Formula; Symmetry; System; Method; Remark; Result
orthorhombic Se4P3; Imm2; -; ML-PBEsol; -; estimated band gap 0.14 eV
orthorhombic Zr6Al3ZnCr5Ga2; Cmmm; -; ML-r²SCAN; -; plasma frequency 1.99 eV
KNb0.75Sb0.25O3/Ba0.5Sr0.5Hf0.75Ti0.25O3 on a (001) SrTiO3 substrate; -; -; an ML model of a dielectric-dependent hybrid+SOC; this method failed a lab check; hole barrier from the first layer into the second -0.14 eV
monoclinic CaAlF5; C2/c; yttrium substitutional on aluminum (YAl); ML-HSE06; further charges may be stable; transition level above valence band (0/-1) 8.69 eV
F-43m CdTe(100) covered by P6_322 BaAl2O4(0001); -; -; ML-r2SCAN+rVV10 with HSE06 band edges; -; valence offset (film less substrate) -2.49 eV
Pr0.8Si0.2O1.6 in contact with 4H-SiC; -; -; ML-r2SCAN with hybrid band edges; "a learned potential made the glass; this method failed a lab check; 4f levels left out"; electron barrier 0.73 eV
bilayer CoTe5; -; -; ML-r2SCAN+rVV10; this method failed a lab check; work of separation 0.499 J/m²
film of NbB on InGaAs2(001); -; -; ML-r2SCAN with HSE06 band edges; this method failed a lab check; electron barrier -0.01 eV
Mg4MnNb3N8; R-3m; -; ML-r²SCAN; -; estimated band gap 0.00 eV
In0.3125Al0.6875As/InAs0.25P0.75 on a (110) InAs0.4375P0.5625 substrate; -; -; ML-HSE06+SOC; this method failed a lab check; hole barrier from the first layer into the second 0.09 eV
Ti(0001)/fluorite-type PbF2(111) interface; -; -; ML-r2SCAN+rVV10 with HSE06 band edges; -; electron barrier 2.06 eV
Cu host with Sr solute at T = 750 K; -; -; ML-r²SCAN; -; free energy of segregation to grain boundaries -1.94 eV